ML-r2SCAN+rVV10 gives the (001) Ru12Pd3CuGaMg3 surface (P21/c, #14) a workfunction of 4.48 eV.
ML-r²SCAN gives Y2Zr3Bi3Sb3Pt6 (Cm, #8) an average electron effective mass of 0.39 mₑ.
an ML model of a learned potential gives non-crystalline Ta0.5Y0.25Ti0.14Si0.11O2.12 a mass density (ρ) of 5.82 g/cm^3.
ML-r²SCAN gives the (10-1) intermetallic Pd8Ni2Ag surface (C2/m, #12) a specific surface energy of 1.64 J m⁻².
ML-G0W0 with spin-orbit coupling predicts that CoS (P4/m) has a predicted VBM–CBM gap of 1.07 eV.
an ML model of a dielectric-dependent hybrid+SOC gives SrTiO3/SrHf0.5Sn0.5O3, (001) orientation, at the in-plane lattice constant of SrTiO3 (remark: this method failed a lab check) a valence band offset E_v(SrTiO3) − E_v(SrHf0.5Sn0.5O3) of 1.00 eV.
ML-r2SCAN+U+rVV10 predicts that CuMg5Cl12 (C2/m) has an effective mass (holes) of 9.2 mₑ.
ML-r2SCAN+rVV10 with HSE06 band edges gives R-3m Bi2Te2S(0001) on P-4m2 InGaAs2(100) [zincblende (110)] a valence band offset E_v(Bi2Te2S) − E_v(InGaAs2) of -0.60 eV.
ML-r2SCAN+rVV10 with HSE06 band edges predicts that a Cu(111) contact to ZnTe(111)B, lattice match 3 (remark: this method failed a lab check) has an n-type barrier height of 1.24 eV.
ML-r2SCAN+rVV10 predicts that ordered KTe0.5Se1.5 (P21/c, #14) (T = 300 K) has a k_L (no isotope scattering) of 0.48 W m-1 K-1.
ML-HSE gives Ga2ZnTiO6 (gallium zinc titanium oxide) (P21/c, #14) (remark: without LO-TO splitting) a top zone-centre optical mode of 780 cm-1.
ML-r²SCAN predicts that the (111) Al2BeSiP4 surface (I-42m, #121) has an ionisation energy of 5.58 eV.
ML-HSE predicts that Y4Sb5Pb3 (R-3c) has a predicted VBM–CBM gap of 0.00 eV.
ML-r2SCAN+U gives Ra2MnSn2O8 (radium manganese tin oxide) (C2/m, #12) (T = 300 K) a k_L (no isotope scattering) of 7.4 W m-1 K-1.
ML-r²SCAN gives intermetallic TiFe6Mn5 (C2/m, #12) a plasma energy ħω_p of 2.66 eV.
ML-r²SCAN predicts that Cd3CrMnAs4N (P1, #1) has a compression modulus of 57 GPa.